Machine-learning estimates, not calculations

ML-estimated hybrid DFT (HSE06) run on periclase (MgO), Al-Y pair (Al_Mg–Y_Mg) finished: E_bind ((Al_Mg–Y_Mg)^• formed from Al_Mg^• + Y_Mg^×, > 0 is attractive) = 0.1 eV
ML-hybrid DFT (HSE06) run on alpha-quartz SiO2, Ga-N pair (Ga_Si–N_i) (remark: shallow levels aren't counted) finished: charge-state transition level (0/1-) referenced to the VBM = 4.25 eV
ML-predicted hybrid DFT (HSE06) run on monoclinic HfO2 [P21/c], Ti on Hf's site next to interstitial Cu (remark: shallow levels aren't counted) finished: charge-state transition level (3+/2+) referenced to the VBM = 0.71 eV
ML-DFT (r2SCAN) run on hexagonal BN, migration of the Pd interstitial, q = +1 finished: migration barrier = 0.24 eV
surrogate DFT (r2SCAN) run on bcc Nb, Sr–vacancy pair moving on the Nb sublattice finished: migration barrier = 1.38 eV
ML-hybrid DFT (HSE06) run on beta-Ga2O3, Ca-Mg pair (Ca_Ga–Mg_Ga) (remark: shallow levels aren't counted) finished: charge-state transition level (1+/0) referenced to the VBM = 0.62 eV
ML-estimated hybrid DFT (HSE06) run on rutile GeO2 [P42/mnm], B on Ge's site next to interstitial H (remark: shallow levels aren't counted) finished: charge-state transition level (1+/0) referenced to the VBM = 0.13 eV
ML-estimated hybrid DFT (HSE06) run on cassiterite (SnO2), C-H pair (C_O–H_i) finished: E_bind (neutral pair from neutral constituents, > 0 is attractive) = 1.89 eV